Machine-learning estimates, not calculations

With ML-estimated r²SCAN+rVV10, we obtain for R-3m PtCoO2(0001) on Fd-3m ScNi2(110) a separation work of 5.76 J m⁻².
With ML-estimated r²SCAN+rVV10, we obtain for Ir(111) on Li3PO4(010) (lithiophosphate structure) (remark: this method failed a lab check: a work of adhesion's change between two substrates) an ideal work of separation (W_sep) of 0.77 J m⁻².
Calculations on tetragonal MoSi2(110) on top of rhombohedral Pd20Te7(11-20) with ML-estimated r²SCAN+rVV10 yield a separation work of 2.86 J m⁻².
With ML-estimated r²SCAN+rVV10, we obtain for Fd-3m LaRu2(110) on Pm-3m TbMg(110) a separation work of 3.07 J m⁻².
With ML-estimated r²SCAN+rVV10, we obtain for Pm-3m ScAl3(100) on Fm-3m Cs2PtCl6(110) (remark: this method failed a lab check: work of separation) a separation work of 1.07 J m⁻².
Calculations on cubic PrB6(111) on top of hexagonal Ba4Ta2O9(0001) with ML-estimated r²SCAN+rVV10 (remark: this method failed a lab check: work of separation) yield a separation work of 0.62 J m⁻².
Calculations on cubic LaMg(110) on top of fcc Cu(110) with ML-estimated r²SCAN+rVV10 yield a separation work of 2.7 J m⁻².
Calculations on orthorhombic CrB(111) on top of pyroxene-type BiGaO3(100) with ML-estimated r²SCAN+rVV10 (remark: this method failed a lab check: work of separation) yield a separation work of 1.72 J m⁻².
Calculations on Cmcm Nb2B3(010) on P4/mmm TiAlN2(001) [rock salt (100)] with ML-estimated r²SCAN+rVV10 yield a separation work of 2.88 J m⁻².
With ML-estimated r²SCAN+rVV10, we obtain for tetragonal Ga2Te5(100) on top of trigonal SrMg2Sb2(0001) a separation work of 0.37 J m⁻².
Calculations on trigonal Co2AlSi2(01-11) on top of rhombohedral Y2C(0001) with ML-estimated r²SCAN+rVV10 yield a separation work of 2.78 J m⁻².
With ML-estimated r²SCAN+rVV10, we obtain for orthorhombic NiGe(101) on top of trigonal ZrSe2(0001) (remark: this method failed a lab check: work of separation) a separation work of 0.8 J m⁻².
Calculations on the Be(0001)/Sn-terminated Zr2SnC(0001) interface with ML-estimated r²SCAN+rVV10 (remark: this method has passed no lab check, and failed one on pairs that react) yield an ideal work of separation (W_sep) of 1.8 J m⁻².
With ML-estimated r²SCAN+rVV10, we obtain for bcc W(100) on top of cubic InP(110) (remark: this method failed a lab check: work of separation) a separation work of 3.09 J m⁻².
With ML-estimated r²SCAN+rVV10, we obtain for Pm-3m TaIr3(111) on Fm-3m Pt(110) a separation work of 4.48 J m⁻².
Calculations on tetragonal TiAlN2(001) [rock salt (100)] on top of TiO2(100) (P42/mnm) with ML-estimated r²SCAN+rVV10 (remark: this method failed a lab check: work of separation) yield a separation work of 2.38 J m⁻².